{"compound": "CsFeTlCl6", "space_group": "C2, monoclinic", "method": "ML-r2SCAN+U+rVV10 shifted to the HSE06 gap", "onset of direct absorption at 10 per μm [eV]": 2.99}
{"compound": "CsNa2Bi", "space_group": "Pmmn, orthorhombic", "method": "ML-r2SCAN+rVV10", "hole density of states mass [m_e]": 1.87}
{"compound": "Li4CaMo3O12", "space_group": "I-42d, tetragonal", "method": "ML-r²SCAN", "hole polaron binding [meV]": 437}
{"compound": "Na3TlF6", "space_group": "P21/c, monoclinic", "method": "ML-r²SCAN", "electron density of states mass [m_e]": 0.73}